CaCu3Cr2Sb2O12 in Pn-3 | ML-r2SCAN+U | effective hole mass 4.8 m_e
C16H12Br2O2 in #2 | ML-r2SCAN+rVV10 | effective hole mass 5.8 m_e